compound, space group, theory, intraband plasma frequency [eV]
Ag12La3Al, P4/mmm, ML-r²SCAN, 3.99
Nb2AuGa, #123, ML-r²SCAN, 5.53
Zr3Al4In2Pd36Au23, #22, ML-r²SCAN, 3.40
Sr2Nd2Sn2Pd2Ru3, #71, ML-r²SCAN, 2.64
LaPd4Bi4, #87, ML-r2SCAN+rVV10, 3.36
CaLa2YFe, #38, ML-r²SCAN, 1.87
Ca3IrY3Sn2, Immm, ML-r²SCAN, 1.87
Sr3Mg, #123, ML-r²SCAN, 3.51
Sc12Ta5In5Ge2, #215, ML-r²SCAN, 1.64
Sr3Mg7Ga4, #12, ML-r²SCAN, 3.31
MnFeAl2, P4/nmm, ML-r²SCAN, 3.46
Ba3Sc9Sn2, #71, ML-r²SCAN, 1.37
Na6CdBi5, #59, ML-r2SCAN+rVV10, 3.24
Y4IrGe8, #25, ML-r²SCAN, 3.85
LaNi4Ga6, #187, ML-r²SCAN, 4.53
BaPa4O10, P4mm, ML-r²SCAN, 0.94
Zr21TaMo9, #225, ML-r²SCAN, 2.58
WAu8, #139, ML-r²SCAN, 4.68
TiFe2Ge3Te12, #11, ML-r2SCAN+rVV10, 1.52
Sc5Ba4Al, #123, ML-r²SCAN, 2.05
La2Ni4AgCu3, #115, ML-r²SCAN, 3.31
VNi9Pd2, P4/mmm, ML-r²SCAN, 3.67
Mg5Sb, #65, ML-r²SCAN, 6.23
CaZn2Ga2, #139, ML-r²SCAN, 6.59
LiZn3, #155, ML-r²SCAN, 6.50
BiInIrO6, #163, ML-r²SCAN, 1.17
Ge3Pd2In, #12, ML-r²SCAN, 4.50
Na14HgSb2Au3, P-62m, ML-r²SCAN, 2.43
Zr3SbSe8, #186, ML-r²SCAN, 1.59
Ti4Cr9Pt48Rh3, #82, ML-r²SCAN, 2.56
VMgTb4, P63/mmc, ML-r²SCAN, 1.76
Fe3Co9Si3Mo, #8, ML-r²SCAN, 3.30